Estimates for ideal, clean interfaces

## orthorhombic nickel monosilicide (001) deposited on cubic Mo₃Ga(110)
ML-predicted r2SCAN+rVV10 results
work of interfacial separation: 5.22 J/m2

## Immm CsS(011) on R3m RbIO3(11-20)
ML-predicted r2SCAN+rVV10 results
work of interfacial separation: 0.28 J/m2

## hexagonal Hf₅Si₃(10-10) deposited on tetragonal TiGa₃(001)
ML-predicted r2SCAN+rVV10 results
work of interfacial separation: 3.67 J/m2

## hexagonal Hf₃Al₃C₅(0001) deposited on tetragonal Zr₃Te(110)
ML-predicted r2SCAN+rVV10 results
work of interfacial separation: 3.99 J/m2

## orthorhombic copper germanium telluride (121) deposited on tetragonal NbPd₃(112)
ML-predicted r2SCAN+rVV10 results
work of interfacial separation: 2.19 J/m2

## ruthenium(0001)–zirconia(001) (baddeleyite type) interface
ML-predicted r2SCAN+rVV10 results
remark: this method failed a lab check: a work of adhesion's change between two substrates
work of separation (WoS): 1.69 J/m2

## cubic YMg(110) deposited on monoclinic yttrium tantalate (010)
ML-predicted r2SCAN+rVV10 results
remark: this method failed a lab check: work of separation
work of interfacial separation: 1.22 J/m2

## Cmcm YGe3(010) on P-3m1 CaI2(0001)
ML-predicted r2SCAN+rVV10 results
remark: this method failed a lab check: work of separation
work of interfacial separation: 0.47 J/m2

## orthorhombic Ba₃P₄(010) deposited on cubic rubidium selenide (110)
ML-predicted r2SCAN+rVV10 results
work of interfacial separation: 0.6 J/m2

## rhombohedral La₂GeI₂(0001) deposited on cubic gallium phosphide (110)
ML-predicted r2SCAN+rVV10 results
work of interfacial separation: 0.2 J/m2

## cubic scandium trialuminide (111) deposited on face-centered cubic silver(111)
ML-predicted r2SCAN+rVV10 results
work of interfacial separation: 2.32 J/m2

## hexagonal copper(II) sulfide (0001) deposited on CaFe2O4-type strontium indate (100)
ML-predicted r2SCAN+rVV10 results
remark: this method failed a lab check: work of separation
work of interfacial separation: 1.18 J/m2

## tetragonal InGaSb₂(112) [zincblende (110)] deposited on cubic cadmium telluride (110)
ML-predicted r2SCAN+rVV10 results
work of interfacial separation: 0.89 J/m2

## hexagonal praseodymium(0001) deposited on β-FeSi₂(110)
ML-predicted r2SCAN+rVV10 results
remark: this method failed a lab check: work of separation
work of interfacial separation: 3.6 J/m2

## hexagonal zirconium(10-10) deposited on wurtz-stannite Cu₂CdSiSe₄(110)
ML-predicted r2SCAN+rVV10 results
remark: this method failed a lab check: work of separation
work of interfacial separation: 2.01 J/m2

## Cmcm Fe3Al2Si4(021) on Cmcm ZrGe2(010)
ML-predicted r2SCAN+rVV10 results
work of interfacial separation: 3.13 J/m2

## Fe(110) on OsO2(110) (rutile structure)
ML-predicted r2SCAN+rVV10 results
remark: this method has passed no lab check, and failed one on pairs that react
work of separation (WoS): 3.42 J/m2

## fluorite-type nickel disilicide (111) deposited on cubic lutetium monosulfide (100)
ML-predicted r2SCAN+rVV10 results
work of interfacial separation: 1.89 J/m2

## Pnma TiB(001) on Pnma BaCeO3(001)
ML-predicted r2SCAN+rVV10 results
remark: this method failed a lab check: work of separation
work of interfacial separation: 2.79 J/m2

## hexagonal titanium(10-10) deposited on tetragonal Ba₂ZrO₄(110)
ML-predicted r2SCAN+rVV10 results
remark: this method failed a lab check: work of separation
work of interfacial separation: 2.11 J/m2

## hexagonal titanium monoselenide (10-10) deposited on tetragonal Sr₂Nb₅O₉(001)
ML-predicted r2SCAN+rVV10 results
work of interfacial separation: 0.82 J/m2

## α-Ta(100) deposited on trigonal tin diselenide (0001)
ML-predicted r2SCAN+rVV10 results
remark: this method failed a lab check: work of separation
work of interfacial separation: 3.87 J/m2

## cubic rhodium silicide (100) deposited on eulytite-type bismuth germanate (100)
ML-predicted r2SCAN+rVV10 results
remark: this method failed a lab check: work of separation
work of interfacial separation: 1.42 J/m2

## β-Mo₂N(001) deposited on D03 LaMg₃(110)
ML-predicted r2SCAN+rVV10 results
work of interfacial separation: 2.58 J/m2

## I4/mmm TiAl3(112) on P4/nmm LaCuOS(101)
ML-predicted r2SCAN+rVV10 results
remark: this method failed a lab check: work of separation
work of interfacial separation: 1.41 J/m2

## fcc actinium(111) deposited on tetragonal copper indium diselenide (101)
ML-predicted r2SCAN+rVV10 results
remark: this method failed a lab check: work of separation
work of interfacial separation: 1.9 J/m2

## orthorhombic antimony selenide (100) deposited on perovskite yttrium scandate (001)
ML-predicted r2SCAN+rVV10 results
work of interfacial separation: 0.63 J/m2

## orthorhombic iridium monosilicide (011) deposited on orthorhombic Zr₃AlN(001)
ML-predicted r2SCAN+rVV10 results
work of interfacial separation: 3.74 J/m2

## α-W(100) deposited on monoclinic zirconium tritelluride (001)
ML-predicted r2SCAN+rVV10 results
work of interfacial separation: 2.24 J/m2

## cubic NbRuSb(100) deposited on orthorhombic ruthenium diarsenide (101)
ML-predicted r2SCAN+rVV10 results
work of interfacial separation: 2.8 J/m2

## tetragonal dizirconium silicide (101) deposited on hexagonal gallium nitride (11-20)
ML-predicted r2SCAN+rVV10 results
remark: this method failed a lab check: work of separation
work of interfacial separation: 2.49 J/m2

## AlB2-type yttrium disilicide (11-20) deposited on M'-GdTaO₄(010)
ML-predicted r2SCAN+rVV10 results
remark: this method failed a lab check: work of separation
work of interfacial separation: 0.93 J/m2